Surrogate-model predictions

Task: estimate the surrogate HSE06 result for interstitial H next to interstitial Li in monoclinic HfO2 [P21/c] (remark: shallow levels aren't counted).
Answer: thermodynamic charge transition level (0/-2) from the valence band 5.69 eV

Q: What does estimated HSE06 give for the nearest-neighbour pair of a single F interstitial and Cd on the Si sublattice in α-quartz SiO2 (remark: shallow levels aren't counted)?
A: The E(0/-1) − E_VBM is 1.51 eV.

Task: estimate the ML-HSE06 result for the As_N-Lu_Ga complex in wurtzite GaN (remark: shallow levels aren't counted).
Answer: +1/0 charge-state transition energy above the VBM 0.61 eV